Surrogate-model predictions

- HfSiO4 (space group I41/amd), Ge_Hf-V_Si complex: surrogate HSE06 (remark: shallow levels aren't counted) transition level above valence band (-4/-6) 6.1 eV
- 3C-SiC, complex of an Al_Si substitution and Ta replacing a C atom: ML-predicted HSE06 (remark: shallow levels aren't counted) +1/0 level relative to the VBM 0.83 eV
- corundum (Al2O3), Ga occupying one Al site and the B-on-Al substitution on neighbouring sites: ML-HSE06 (remark: shallow levels aren't counted) energy of the 0/-2 transition above the valence band top 7.02 eV
- m-ZrO2, titanium at a zirconium site paired with an extra, interstitial chromium atom: ML-HSE06 (remark: shallow levels aren't counted) thermodynamic +2/+1 level above the valence band 2.78 eV